Machine-learning estimates, not calculations

surrogate HSE06 predicts that a complex of Sb occupying one Ga site and a single S atom replacing N at nearest-neighbour separation in wurtzite GaN has a reaction energy gain for S_N(+1) + Sb_Ga(+2) + 2 e⁻ → S_N–Sb_Ga(+1) of -0.67 eV.
estimated HSE06 gives a single H interstitial paired with Mn on the Si sublattice at nearest-neighbour distance in sinoite (Si2N2O) a pair binding energy (Mn_Si(+1) + H_i(+1) → Mn_Si–H_i(+2)) of -0.62 eV.
ML-predicted HSE06 gives the S_O-V_Sn complex in α-SnO in P4/nmm a reaction energy gain for S_O(0) + v_Sn(-2) + h⁺ → S_O–v_Sn(-1) of 1.12 eV.
ML-r2SCAN predicts that the Pt interstitial in the +2 charge state in zinc-blende ZnSe has a kinetic barrier to long-range diffusion of 0.67 eV.
ML-estimated HSE06 gives a single Fe interstitial paired with an extra C atom between lattice sites at nearest-neighbour distance in α-Ge (remark: shallow levels aren't counted) a E(+1/0) − E_VBM of 0.18 eV.
ML-predicted HSE06 predicts that substitutional hafnium on the aluminum sublattice paired with a Co_i interstitial in θ-Al2O3 has a pair binding energy at total charge -1 of 1.12 eV.
ML-estimated HSE06 gives Se occupying one Si site in the first coordination shell of a single H interstitial in diamond cubic Si (remark: shallow levels aren't counted) a ε(+1/0) measured down from the conduction band edge of 0.1 eV.
estimated HSE06 predicts that Na on Al's site next to interstitial Be in wurtzite AlN in P63mc has a binding energy (positive if they attract) (Fermi level at the conduction band's bottom) of 0.57 eV.
ML-HSE06 predicts that a Ca_In substitution next to Fe at a Ga site in InGaZnO4 in P2/m (an ordered alloy) has a binding energy of the pair in charge state 0 of 0.37 eV.
ML-HSE06 predicts that a nearest-neighbor pair of a nitrogen vacancy and a S_N substitution in β-Si3N4 (remark: shallow levels aren't counted) has a transition level above valence band (-1/-2) of 4.58 eV.
ML-r2SCAN predicts that Al atom at an interstitial site in charge state +1 in cuprite Cu2O has a hopping barrier for long-range diffusion of 0.82 eV.
ML-estimated HSE06 gives a N atom occupying an O site next to an O atom at an interstitial site in monoclinic ZrO2 (remark: shallow levels aren't counted) a transition level above valence band (+6/+5) of 0.03 eV.
ML-estimated HSE06 gives Be migration by the interstitial mechanism in SiC in P63mc (4H, charge 0) a migration energy of 1.78 eV.
ML-predicted HSE06 predicts that a nearest-neighbor pair of Se at an O site and a Cd atom occupying a Si site in quartz (SiO2) in P3221 (remark: shallow levels aren't counted) has a charge transition level (-1/-2) below the conduction band minimum of 3.19 eV.
ML-HSE06 predicts that the F_O-Sc_Ga complex in monoclinic Ga2O3 has a binding energy for all-neutral constituents of 0.08 eV.
ML-predicted HSE06 gives mobile interstitial Si with charge +2 in HfO2 (monoclinic) a diffusion barrier of 2.83 eV.